Estimated by a model fitted to DFT

We ran surrogate r2SCAN on interstitial P, q = +5 in GaN (P63mc) (wurtzite) and found that its migration enthalpy is 2.42 eV.
When the Ca interstitial in the +2 charge state in InGaZnO4 (ordered crystalline) is calculated with estimated HSE06, the long-range migration barrier is 1.13 eV.
When Ge migration by the interstitial mechanism in ZnS (F-43m) (zinc-blende, charge +4) is calculated with estimated r2SCAN, the migration barrier is 1.71 eV.
When In_int, q = +3 in 4H-SiC is calculated with ML-estimated r2SCAN, the migration barrier is 2.18 eV.